Estimates, from a fitted model

Columns: ML-estimated Poisson's ratio; ML-estimated enthalpy of formation [eV atom⁻¹]; ML-estimated incompressibility [GPa]; ML-estimated volume per atom [Å³]; ML-estimated θ_D [K]
Mo2 O1: 0.36 -0.75 271 12.32 400
Fe2 Gd2 O7 Sr1 (#139): 0.30 -2.89 159 12.52 440
B13 Rh1 Tb4: 0.18 -0.66 175 11.09 640
Ge2 H4 I1 N2: 0.27 -0.25 16.7 16.58 210
H3 Mo5: 0.33 -0.01 250 10.29 450
Ce0.05Zr0.95 (#191): 0.32 -0.09 88 23.7 260
C2 Ge1 Hf3: 0.22 -1.00 201 14.50 440
Li3 O8 Rb1 W2: 0.27 -2.37 29.1 15.50 270
C2/m MgNi3B2: 0.28 -0.36 186 9.94 550
La3HgAlS7: 0.29 -1.89 58 23.8 260
Ti3Si0.38Ge0.62C2: 0.20 -0.90 174 12.16 730
La0.98Ho2.02NbO7: 0.26 -3.65 132 13.69 430
Ir1 La1: 0.38 -0.65 97 23.4 170
C4 N1 V1 Zr4: 0.21 -1.10 227 12.19 660
diiron triselenide (Fe2Se3): 0.27 -0.35 34.4 18.20 210
Mo1 Zn2 (#139): 0.27 -0.06 148 14.55 410
As1 Rh6: 0.34 -0.16 241 14.03 360
Ti4PtC4O: 0.29 -1.10 225 11.00 530
C4 Cr2 Na3: 0.28 0.06 63 14.07 410
CI3Br: 0.27 0.24 9.7 36.6 110
Pr2SrAl2O7: 0.23 -3.60 165 11.83 570
B2 In1 Mn2: 0.21 -0.24 114 10.99 460
Ga1 Li2 Sc1: 0.24 -0.35 48.5 16.74 400
HfC0.8219Cd0.145: 0.21 -0.97 192 14.16 450
Ag1 Hf1 S4 Y1: 0.34 -1.65 73 22.9 240
Pt1 Si2: 0.31 -0.44 171 15.51 360
Ni1 P1 Ru1: 0.33 -0.55 218 12.01 390
Mo2 Si1: 0.28 -0.37 245 14.34 540
Cs1 Se3: 0.27 -0.61 12.0 34.4 130
MnSiAu2: 0.40 -0.16 123 15.78 180
C7H6N3Ta4: 0.25 -0.36 105 9.45 430
Ti3Si0.53Ge0.47C2: 0.20 -0.90 172 12.11 730